# Estimates from a network trained on simulations for real and hypothetical materials

[ML-DFT (r2SCAN)] hexagonal Mn3Te2S (space group P63/mmc): mean linear CTE at 300 K = 17.4 10⁻⁶/K
[ML-r2SCAN with HSE06's shift] amorphous silicon lithium boron oxide (Si0.64Li0.21B0.15O1.61) (remark: a learned potential made the glass; this method failed a lab check): estimated Tauc gap = 7.30 eV
[ML-r2SCAN with HSE06 band edges] ferroelectric orthorhombic HfO2, Al substitutional on Hf (Al_Hf) (remark: further charges may be stable): (−/0) level relative to the valence band maximum = 1.08 eV
[ML-HSE06 with spin–orbit coupling] junction between In0.625Ga0.375As0.6875P0.3125 and GaSb grown on InP(001) (remark: this method failed a lab check): band offset VBM(In0.625Ga0.375As0.6875P0.3125) − VBM(GaSb) = -0.92 eV